# Machine-learning estimates for known or invented materials (not simulated directly)

ML-r2SCAN run on monoclinic V11BiBa18O48 (space group Cm, no. 8) finished: maximum longitudinal phonon frequency at the Gamma point = 926 cm^-1
ML-r2SCAN run on tetragonal Ca2Sr2As2O (space group I4/mmm, no. 139), at 300 K finished: 50% thermal conductivity accumulation frequency = 56.9 cm^-1
ML-r2SCAN run on orthorhombic MnTlTe2 (space group Pmna, no. 53) finished: interband contribution to ε_2 at 3 eV = 11.5
ML-r2SCAN run on trigonal Fe6CoMo (space group P3m1, no. 156) finished: cell volume per atom = 12.0 Å^3/atom